Output of a DFT surrogate (not calculations).

orthorhombic perovskite-type sodium tantalate (120)/CuAu(101) interface by ML-r2SCAN+rVV10 (remark: this method failed a lab check) -> W_sep 0.6 J/m²
tantalum nitride (110) (rock salt type)/barium(110) interface by ML-r2SCAN+rVV10 (remark: this method failed a lab check) -> W_sep 2.2 J/m²